Calculated results with some random noise added

m-HfO2, Ba_Hf-Sn_Hf associate; approximate HSE06 hybrid DFT (remark: the host may rearrange around Ba_Hf–Sn_Hf(+1); a lower state of Ba_Hf–Sn_Hf(+1) may be missing; the host may rearrange around Ba_Hf–Sn_Hf(0)); transition level below conduction band (+1/0) 5.32 eV
wurtzite GaN [P63mc], Al_Ga-Be_i associate; approximate HSE06 hybrid DFT (remark: at or just beyond a band edge in HSE06); transition level above valence band (+2/+1) 3.61 eV
CuAu-I ordered GaInAs2, Be_Ga-V_As associate, chemically ordered alloy; approximate HSE06 hybrid DFT; binding energy (positive if they attract) (Be_Ga(-1) + v_As(+1) + 2 h⁺ → Be_Ga–v_As(+2)) 0.96 eV
w-AlN, C_N-V_N associate; approximate HSE06 hybrid DFT (remark: C_N(+5) may not be converged); binding energy (positive if they attract) (Fermi level at the valence band's top) -1.07 eV